Estimates from a network trained on simulations (not simulated directly):

compound, space group, theory, result
CdClF, P4/nmm, ML-HSE06 hybrid DFT, high-frequency dielectric constant ε∞ 3.10
Li2HgP4O12, P21/c, ML-r2SCAN meta-GGA, high-frequency dielectric constant ε∞ 2.65
Cr₃F₈Fe₂, P-1, ML-r2SCAN+U+rVV10 and HSE06, high-frequency dielectric constant ε∞ 2.64
Rb4SbAsS5, P21/m, ML-HSE06 hybrid DFT, high-frequency dielectric constant ε∞ 3.79
Ba₇CaCl₁₆, R-3m, ML-r2SCAN and r2SCAN+rVV10, high-frequency dielectric constant ε∞ 2.86
Cu3In2CrO6, P63/mcm, ML-r2SCAN+U, high-frequency dielectric constant ε∞ 5.27
BaSr7Ac8Ga8Sn8O48, F-43m, ML-PBE0, high-frequency dielectric constant ε∞ 3.89
RbPu(CO3)2, P1, ML-HSE06 hybrid DFT, high-frequency dielectric constant ε∞ 2.70
LaTiGaSi2O9, Pc, ML-r2SCAN meta-GGA, high-frequency dielectric constant ε∞ 3.59
LiCdBS3, Cc, ML-r2SCAN meta-GGA, electronic contribution to the dielectric constant from r2SCAN 4.79
CuLuS₂, P3m1, ML-r2SCANh, high-frequency dielectric constant ε∞ 6.90
BaNi(SeO4)2, R-3, ML-r2SCAN+U and HSE06, high-frequency dielectric constant ε∞ 3.12
Fr2KRhF6, Fm-3m, ML-HSE06 hybrid DFT, high-frequency dielectric constant ε∞ 2.40
GeO₉Rb₂Zr₃, P6₃/m, ML-r2SCAN meta-GGA, high-frequency dielectric constant ε∞ 3.58
InRuSbO6, C2/c, ML-r2SCAN+U and HSE06, high-frequency dielectric constant ε∞ 5.16
K₅NbO₅, C2/c, ML-r2SCAN meta-GGA, high-frequency dielectric constant ε∞ 2.74
NaSbZn, F-43m, ML-r2SCAN meta-GGA, high-frequency dielectric constant ε∞ 12.9
Ca₅O₁₇SiTa₄, P-4, ML-HSE06 hybrid DFT, high-frequency dielectric constant ε∞ 3.69
Ca3CdH12N4F8, Pc, ML-HSE06 hybrid DFT, high-frequency dielectric constant ε∞ 2.24
AsBaMgPSr, Cmc2₁, ML-HSE06 hybrid DFT, high-frequency dielectric constant ε∞ 7.33
LaO₃Y, Pnma, ML-r2SCAN meta-GGA, electronic contribution to the dielectric constant from r2SCAN 4.25
O₃Rb₃SV, P2₁/m, ML-r2SCAN meta-GGA, high-frequency dielectric constant ε∞ 2.89
Ca₂O₈Ti₃, C2/m, ML-HSEsol, high-frequency dielectric constant ε∞ 4.16
Sr5Sn2O9, P42/mnm, ML-r2SCAN meta-GGA, electronic contribution to the dielectric constant from r2SCAN 3.59